Values estimated by a neural network.

crystal & symmetry & method & rigidity modulus [GPa] \\
\hline
Sr3ReO3N2H & Pm & ML-r²SCAN+rVV10 & 48.0 \\
YScZn4Si2 & Amm2 & ML-r2SCAN & 60 \\